Surrogate-model predictions

We ran ML-estimated r²SCAN+rVV10 on Fdd2 Au2O3(100) on F-43m InSb(110) and found that its work of separation is 3 J/m². When the Hf2Ge(101)/Ir3Si(001) interface is calculated with ML-estimated r²SCAN+rVV10, the work of separation is 4.9 J/m². We ran ML-estimated r²SCAN+rVV10 on the Mo3Ga(100)/NbO(100) interface and found that its work of separation is 4.1 J/m². When the LiO(10-10)/BiCuS2(001) interface is calculated with ML-estimated r²SCAN+rVV10, the work of separation is 0.4 J/m². We ran ML-estimated r²SCAN+rVV10 on the PdHg(101)/ZnSiN2(100) interface (remark: this method failed a lab check: work of separation) and found that its work of separation is 1.8 J/m². When the PbSe(110)/HfSiO4(100) interface is calculated with ML-estimated r²SCAN+rVV10, the work of separation is 0.9 J/m². We ran ML-estimated r²SCAN+rVV10 on the LaCu2(0001)/Re(10-10) interface and found that its work of separation is 3.6 J/m². We ran ML-estimated r²SCAN+rVV10 on the Cu(110)/AgScO2(0001) interface (remark: this method failed a lab check: work of separation) and found that its work of separation is 2.3 J/m².